{"formula": "Ba3La8Bi2Mo3O25", "sg": "P21", "case": "Mo on La's site, in the growth that favours it most", "xc": "ML-r²SCAN with HSE06 band edges", "remark": "further charges may be stable", "formation energy ΔEf with the Fermi level at the center of the bandgap [eV]": 1.85}
{"formula": "ZnTi(BO3)2", "sg": "P21/c, #14", "case": "Si_i", "xc": "an ML model of the study of a defect (r²SCAN, against HSE06's band edges, with one trapped carrier's self-interaction removed)", "remark": "further charges may be stable", "defect formation energy for a midgap Fermi level, minimized over the allowed atomic chemical potentials [eV]": -0.30}
{"formula": "ZrO2", "sg": "Pca21", "case": "Ga on Zr's site", "xc": "an ML model of the study of a defect (r²SCAN, against HSE06's band edges)", "remark": "further charges may be stable", "defect formation energy for a midgap Fermi level, minimized over the allowed atomic chemical potentials [eV]": 0.73}
{"formula": "YN", "sg": "Fm-3m", "case": "C on N's site, in the growth that favours it most", "xc": "ML-r²SCAN with HSE06 band edges", "remark": "further charges may be stable", "formation energy ΔEf with the Fermi level at the center of the bandgap [eV]": 1.13}
{"formula": "Ga5Sb3Se3", "sg": "Pmm2, #25", "case": "V_Ga, in the growth that favours it most", "xc": "ML-r²SCAN with HSE06 band edges", "remark": "further charges may be stable", "formation energy ΔEf with the Fermi level at the center of the bandgap [eV]": 1.64}
{"formula": "TiCoSb", "sg": "F-43m", "case": "interstitial H, in the growth that favours it most", "xc": "ML-r²SCAN with HSE06 band edges", "remark": "further charges may be stable", "formation energy ΔEf with the Fermi level at the center of the bandgap [eV]": 1.29}
{"formula": "Sr6ScAl(BO3)6", "sg": "R-3", "case": "Nd on Sc's site, in the growth that favours it most", "xc": "ML-r²SCAN with HSE06 band edges", "remark": "further charges may be stable", "formation energy ΔEf with the Fermi level at the center of the bandgap [eV]": 0.55}
{"formula": "GdCuO2", "sg": "P21/m", "case": "interstitial Gd, in the growth that favours it most", "xc": "ML-r²SCAN+rVV10 with HSE06 band edges", "remark": "further charges may be stable", "formation energy ΔEf with the Fermi level at the center of the bandgap [eV]": 5.97}
{"formula": "Hf2ON2", "sg": "P1, #1", "case": "H_O, in the growth that favours it most", "xc": "ML-r²SCAN with HSE06 band edges", "remark": "further charges may be stable", "formation energy ΔEf with the Fermi level at the center of the bandgap [eV]": 0.60}
{"formula": "Ca2Mg2GeSi", "sg": "P4mm", "case": "Li on Ca's site, in the growth that favours it most", "xc": "ML-r²SCAN with HSE06 band edges", "remark": "further charges may be stable", "formation energy ΔEf with the Fermi level at the center of the bandgap [eV]": 0.27}
{"formula": "RbGaO2", "sg": "R-3m", "case": "C on O's site, in the growth that favours it most", "xc": "ML-r²SCAN with HSE06 band edges", "remark": "further charges may be stable", "formation energy ΔEf with the Fermi level at the center of the bandgap [eV]": 4.73}
{"formula": "RbCdCl3", "sg": "Pnma, #62", "case": "S_Cl, in the growth that favours it most", "xc": "ML-r²SCAN+rVV10 with HSE06 band edges", "remark": "further charges may be stable", "formation energy ΔEf with the Fermi level at the center of the bandgap [eV]": 0.91}
{"formula": "Ba2YInSe5", "sg": "Cmc21", "case": "Se vacancy, in the growth that favours it most", "xc": "ML-r²SCAN+rVV10 with HSE06 band edges", "remark": "further charges may be stable", "formation energy ΔEf with the Fermi level at the center of the bandgap [eV]": 1.16}
{"formula": "LiSrYS3", "sg": "C2/m", "case": "interstitial H", "xc": "an ML model of the study of a defect (r²SCAN, against HSE06's band edges)", "remark": "further charges may be stable", "defect formation energy for a midgap Fermi level, minimized over the allowed atomic chemical potentials [eV]": 0.96}
{"formula": "Ca6ZrO8", "sg": "Fm-3m, #225", "case": "Zr_Ca, in the growth that favours it most", "xc": "ML-r²SCAN with HSE06 band edges", "remark": "further charges may be stable", "formation energy ΔEf with the Fermi level at the center of the bandgap [eV]": -2.28}
{"formula": "HgCd3Te4", "sg": "P-4m2, #115", "case": "Cd_Hg, in the growth that favours it most", "xc": "ML-r²SCAN+rVV10 with HSE06 band edges", "remark": "further charges may be stable", "formation energy ΔEf with the Fermi level at the center of the bandgap [eV]": -0.06}
{"formula": "BeZn3S4", "sg": "P-43m, #215", "case": "S_Zn, in the growth that favours it most", "xc": "ML-r²SCAN with HSE06 band edges", "remark": "further charges may be stable", "formation energy ΔEf with the Fermi level at the center of the bandgap [eV]": 2.43}
{"formula": "LiHo3Si2O8F2", "sg": "C2/c, #15", "case": "As_O, in the growth that favours it most", "xc": "ML-r²SCAN with HSE06 band edges", "remark": "further charges may be stable", "formation energy ΔEf with the Fermi level at the center of the bandgap [eV]": 3.55}
{"formula": "BaF2", "sg": "Pnma, #62", "case": "Mg_i", "xc": "an ML model of the study of a defect (r²SCAN, against HSE06's band edges)", "remark": "further charges may be stable", "defect formation energy for a midgap Fermi level, minimized over the allowed atomic chemical potentials [eV]": -0.72}
{"formula": "wurtzite-stannite Cu2HgSiS4", "case": "Dy_Hg, in the growth that favours it most", "xc": "ML-r²SCAN with HSE06 band edges", "remark": "further charges may be stable", "formation energy ΔEf with the Fermi level at the center of the bandgap [eV]": 1.16}
{"formula": "Al2GeSe", "sg": "I-42d, #122", "case": "Se_Al, in the growth that favours it most", "xc": "ML-r²SCAN+rVV10 with HSE06 band edges", "remark": "further charges may be stable", "formation energy ΔEf with the Fermi level at the center of the bandgap [eV]": 2.99}
{"formula": "Ba3Y2O6", "sg": "I4/mmm, #139", "case": "Cl_O, in the growth that favours it most", "xc": "ML-r²SCAN with HSE06 band edges", "remark": "further charges may be stable", "formation energy ΔEf with the Fermi level at the center of the bandgap [eV]": 0.03}
{"formula": "CdS", "sg": "F-43m, #216", "case": "N_S, in the growth that favours it most", "xc": "ML-r²SCAN with HSE06 band edges", "remark": "further charges may be stable", "formation energy ΔEf with the Fermi level at the center of the bandgap [eV]": 3.12}
{"formula": "SnS2", "sg": "R-3m, #166", "case": "Ag_i", "xc": "an ML model of the study of a defect (r²SCAN+rVV10, against HSE06's band edges)", "remark": "further charges may be stable", "defect formation energy for a midgap Fermi level, minimized over the allowed atomic chemical potentials [eV]": -0.12}
{"formula": "Ca3BiI3", "sg": "P21/m, #11", "case": "H_i", "xc": "an ML model of the study of a defect (r²SCAN+rVV10, against HSE06's band edges, with one trapped carrier's self-interaction removed)", "remark": "further charges may be stable", "defect formation energy for a midgap Fermi level, minimized over the allowed atomic chemical potentials [eV]": 1.22}
{"formula": "Ca4BiI5", "sg": "C2/m, #12", "case": "Ag_i", "xc": "an ML model of the study of a defect (r²SCAN+rVV10, against HSE06's band edges)", "remark": "further charges may be stable", "defect formation energy for a midgap Fermi level, minimized over the allowed atomic chemical potentials [eV]": 1.04}
{"formula": "Mg4ZnSe5", "sg": "R3m, #160", "case": "Au_Zn", "xc": "an ML model of the study of a defect (r²SCAN+rVV10, against HSE06's band edges, with one trapped carrier's self-interaction removed)", "remark": "further charges may be stable", "defect formation energy for a midgap Fermi level, minimized over the allowed atomic chemical potentials [eV]": 0.83}
{"formula": "Mo2Se5", "sg": "P3, #143", "case": "V_Se, in the growth that favours it most", "xc": "ML-r²SCAN+rVV10 with HSE06 band edges", "remark": "further charges may be stable", "formation energy ΔEf with the Fermi level at the center of the bandgap [eV]": 1.80}
{"formula": "KVMoO6", "sg": "R3m, #160", "case": "vanadium interstitial, in the growth that favours it most", "xc": "ML-r²SCAN with HSE06 band edges", "remark": "further charges may be stable", "formation energy ΔEf with the Fermi level at the center of the bandgap [eV]": -0.68}
{"formula": "P2Pt2O9", "sg": "Cc, #9", "case": "N_O, in the growth that favours it most", "xc": "ML-r²SCAN with HSE06 band edges", "remark": "further charges may be stable", "formation energy ΔEf with the Fermi level at the center of the bandgap [eV]": 3.41}
{"formula": "Al3InGaB3N8", "sg": "C2, #5", "case": "Te_N", "xc": "an ML model of the study of a defect (r²SCAN, against HSE06's band edges)", "remark": "further charges may be stable", "defect formation energy for a midgap Fermi level, minimized over the allowed atomic chemical potentials [eV]": 5.07}
{"formula": "MoN2", "sg": "P-6m2", "case": "C on N's site", "xc": "an ML model of the study of a defect (r²SCAN, against HSE06's band edges)", "remark": "further charges may be stable", "defect formation energy for a midgap Fermi level, minimized over the allowed atomic chemical potentials [eV]": 0.69}